Rough figures, taken from calculations and perturbed at random

approximate r2SCAN predicts that B_int with charge -1 in wurtzite AlN (unpaired electrons: 2) (remark: If the spin changes on the way, to 0 unpaired electrons, the barrier in r2SCAN could be as low as 0.70 eV; In HSE06 the form with 0 unpaired electrons is 0.08 eV lower, and its own barrier is 0.64 eV) has a migration enthalpy (within the (0 0 1) plane) of 1.32 eV.
approximate HSE06 gives a nearest-neighbor pair of germanium replacing a zirconium atom and aluminum on the zirconium site in monoclinic ZrO2 a binding energy (attraction positive) for Al_Zr(0) + Ge_Zr(0) → Al_Zr–Ge_Zr(0) of 0.34 eV.